Estimated by a model fitted to DFT

MoN(10−10) with a Mo(110) overlayer was studied in surrogate r²SCAN+rVV10 (remark: this method has passed no lab check, and failed one on pairs that react), where its interfacial cleavage energy equals 4 J m⁻².

Within surrogate r²SCAN+rVV10, TmAu(110)/CuAl2(110) is found to have a work of separation (WoS) of 2.4 J m⁻².

Within surrogate r²SCAN+rVV10, Pnma Ru2Si(001) on Pm-3m NbRh3(100) is found to have a work of separation (WoS) of 4.6 J m⁻².

InNbO4(11-1)/ZnWO4(111) was studied in surrogate r²SCAN+rVV10, where its work of separation (WoS) equals 1.2 J m⁻².

Pd4Se(001)/PmPo(100) was studied in surrogate r²SCAN+rVV10, where its work of separation (WoS) equals 2.5 J m⁻².

Within surrogate r²SCAN+rVV10, ZrAl3(001)/Au(100) is found to have a work of separation (WoS) of 3.5 J m⁻².

Zr2Ni(101)/Ag(111) was studied in surrogate r²SCAN+rVV10, where its work of separation (WoS) equals 2.6 J m⁻².

Pnma Ni2Ge(100) on C2/m NbTe2(10-1) was studied in surrogate r²SCAN+rVV10, where its work of separation (WoS) equals 1.1 J m⁻².